formula, symmetry, theory, predicted onset energy in excess of the band gap Eg [eV]
monoclinic Li3Ti2V3O10, No. 14, ML-r²SCAN+U shifted to the HSE06 gap, 0.100
monoclinic Rb2Bi2ZrS6, No. 12, ML-r²SCAN+rVV10 shifted to the HSE06 gap, 0.367
GdCoTeO6, P312, ML-r²SCAN+U shifted to the HSE06 gap, 0.121
orthorhombic B2P2N2Br4F6, No. 64, ML-r²SCAN+rVV10 shifted to the HSE06 gap, 0.128
monoclinic Rb2K3IrI6, No. 12, ML-r²SCAN+rVV10 shifted to the HSE06 gap, 0.184
Cs5TlSe2S2O15, P-1, ML-r²SCAN shifted to the HSE06 gap, 0.284
orthorhombic Rb3Co3Mo3Pb2F22, No. 23, ML-r²SCAN+U shifted to the HSE06 gap, 0.316
trigonal Mn2CoGaO4, No. 164, ML-r²SCAN+U shifted to the HSE06 gap, 0.645
trigonal TaP3H16C2O17, No. 156, ML-r²SCAN+rVV10 shifted to the HSE06 gap, 0.082
triclinic Ge2OsSi21O48, No. 1, ML-r²SCAN shifted to the HSE06 gap, 1.292
hexagonal Na3LiP2O7, No. 186, ML-r²SCAN shifted to the HSE06 gap, 1.231
Au2ZrTe3, C2/m, ML-r²SCAN+rVV10 shifted to the HSE06 gap, 0.189
orthorhombic Bi3CoO7, No. 40, ML-r²SCAN+U shifted to the HSE06 gap, 0.142
RbK4AuP2, P63/mmc, ML-r²SCAN+rVV10 shifted to the HSE06 gap, 0.597
CsBe2GaF8, R-3, ML-r²SCAN shifted to the HSE06 gap, 0.290
monoclinic C9H13ClN2O6, No. 4, ML-r²SCAN+rVV10 shifted to the HSE06 gap, 0.042
monoclinic ScMnFeO4, No. 9, ML-r²SCAN+U shifted to the HSE06 gap, 0.098
triclinic KYSi3O8, No. 2, ML-r²SCAN shifted to the HSE06 gap, 0.663
YHfTaO6, P21/c, ML-r²SCAN shifted to the HSE06 gap, 0.162
NaGaGe3O8, P-1, ML-r²SCAN shifted to the HSE06 gap, 0.336
triclinic LiTl(IO3)4, No. 2, ML-r²SCAN+rVV10 shifted to the HSE06 gap, 0.160
K2Na2SeTe, P4mm, ML-r²SCAN+rVV10 shifted to the HSE06 gap, 0.065
cubic K2RbVBr6, No. 225, ML-r²SCAN+U+rVV10 shifted to the HSE06 gap, 0.185
orthorhombic SrCN2 (strontium cyanamide), No. 62, ML-r²SCAN shifted to the HSE06 gap with spin–orbit coupling, 0.761